Values estimated by a neural network (not first-principles results):

Crystal	Space group	System	Functional	Remark	Result
(0001) Ba3Ca2O5 surface	P3	from the bulk band edges	ML-HSE	-	E_vac − E_VBM 3.17 eV
TiV2ZnC2	P6_3/mmc	-	ML-r²SCAN	-	bulk modulus B 181 GPa
Rh (111)/TaN-ended TaN (10−11) (tungsten carbide structure) interface	-	-	ML-r2SCAN+rVV10	this method failed a lab check	ideal work of separation 4.20 J/m2
RbLi3Bi2S2O11	P-1	-	ML-r²SCAN	-	electron effective mass m* 1.49 m_0
monolayer PbI2 on PdBi2	-	-	ML-r2SCAN+rVV10 with HSE06 band edges	this method failed a lab check	n-SBH -0.31 eV
tetragonal TeO2 (101) deposited on cubic TaN (100)	-	-	ML-r2SCAN+rVV10	this method failed a lab check	ideal work of separation 2.16 J/m2
nickel containing dissolved zirconium at 500 kelvin	-	-	ML-r²SCAN	-	intergranular segregation free energy -1.15 eV
Ni–Mo amorphous alloy (68 at.% Ni and 32 at.% Mo)	-	-	ML-r²SCAN	a learned potential made the glass	ΔE_f 0.11 eV atom⁻¹